| Crystal | Space group | System | Theory | Remark | Result |
|---|---|---|---|---|---|
| melt-quenched amorphous Ti₂₆Ge₂₃Si₅₁ | - | - | ML-r²SCAN with HSE06's shift | a learned potential made the glass; this method failed a lab check | predicted Tauc gap 1.89 eV |
| melt-quenched amorphous 78ZrO₂·15SiO₂·7SrO | - | - | ML-r²SCAN+rVV10 | a learned potential made the glass | Young's modulus 119 GPa |
| amorphous Al25S75 | - | - | ML-r²SCAN+rVV10 | a learned potential made the glass | Young's modulus 22.4 GPa |
| CuZn(110) on N-ended Ta2N(0001) (ε-Fe2N structure) | - | - | ML-r²SCAN+rVV10 | this method failed a lab check | work of separation 1.69 J/m² |
| As₃Hf₂ | #12 | - | ML-r2SCAN meta-GGA | - | shear modulus 59 GPa |
| Ag(111)–1L-α-In₂Se₃ (tetrahedral In down) interface | - | - | ML-r²SCAN+rVV10 with HSE06 band edges | this method failed a lab check | electron barrier 0.17 eV |
| Y2SiGeO7 | Fd-3m | (110) surface | ML-r²SCAN+rVV10 | - | ionization potential 5.56 eV |
| melt-quenched amorphous 60.7Ta₂O₅·12.5Nb₂O₅·21.4GeO₂·5.4Bi₂O₃ | - | - | ML-r²SCAN+rVV10 | a learned potential made the glass | formation energy -2.79 eV/atom |
| BaSi7P10 | P1 | (111) surface | ML-r2SCAN meta-GGA | - | ionization potential 4.87 eV |
| a-SiO₂/(In,Eu)Ox/a-HfO₂ (In:Eu = 75:25 in the interlayer) | - | - | ML-r2SCAN meta-GGA | a learned potential made the glass; this method failed a lab check; the HfO2 is largely crystalline | threshold shift -0.225 V |
| Os(0001)/CaO(110) (rock salt type) stack | - | - | ML-r²SCAN+rVV10 with HSE06 band edges | - | electron barrier 2.27 eV |
| AsBiNi₆ | #200 | - | ML-r²SCAN, quasi-harmonic to first order | - | mean linear thermal expansion at 300 K by r2SCAN 14.9 10⁻⁶/K |
| Sc₅Pb₃ deposited on Si(001), with W segregation | - | - | ML-r²SCAN with HSE06 band edges | this method failed a lab check | electron barrier 0.16 eV |
| HgMgSe (31.25% Hg)/Al₀.₇₅Ga₀.₂₅As₀.₄₃₇₅Sb₀.₅₆₂₅, strained to InP (001) | - | - | ML-HSE06+SOC | this method failed a lab check | electron barrier from the first layer into the second 0.92 eV |
| CN₃Si₂Sm₃Y | #189 | - | ML-r2SCAN meta-GGA | - | resistivity at 300 K 48 μΩ cm |
| Ag(001) on GeO2(0001) (quartz structure) | - | - | ML-r²SCAN+rVV10 with HSE06 band edges | - | electron barrier 0.22 eV |
| Ag₆O₈Sb | #225 | - | ML-r2SCAN meta-GGA | - | predicted band gap 0.00 eV |
| Au₃Cs₂O₂Rb₅ | #139 | - | ML-r2SCAN meta-GGA | without LO-TO splitting | top optical phonon 339 cm⁻¹ |
| Ba4SbNPo | Cmcm | - | ML-r²SCAN+rVV10 | - | hole mass 0.50 m_e |
| Ba₂Ni₃O₈Zn₃ | #2 | - | ML-PBEsol+U | - | static permittivity 14.8 |
| CaMgBeCl6 | P-31c | - | ML-r²SCAN+rVV10 | - | energy of formation -2.19 eV per atom |
| Fd-3m ZnAl2O4(110) on Fm-3m NaCl(100) | - | - | ML-r²SCAN+rVV10 | this method failed a lab check | work of separation 0.56 J/m² |
| Ag₂ReCl₆ (silver hexachlororhenate(IV)) | #148 | - | ML-HSE06 hybrid DFT | - | electronic permittivity 4.03 |
| SbF₃ (Swarts reagent) | #148 | - | ML-HSE06 hybrid DFT | - | predicted band gap 5.90 eV |